Surrogate-model predictions

With ML-predicted r2SCAN+rVV10, we obtain for a nickel(111)/zinc orthostannate (001) [spinel (100)] stack (remark: this method failed a lab check: work of separation) an interfacial work of separation of 1.8 J/m2. Calculations on a manganese aluminum (201)/platinum monogermanide (001) stack with ML-predicted r2SCAN+rVV10 yield an interfacial work of separation of 2.8 J/m2. Calculations on an YIr₂(111)/PrHg(111) stack with ML-predicted r2SCAN+rVV10 yield an interfacial work of separation of 4 J/m2. Calculations on a beryllium telluride (110)/tricalcium tungstate (001) stack with ML-predicted r2SCAN+rVV10 yield an interfacial work of separation of 1.3 J/m2.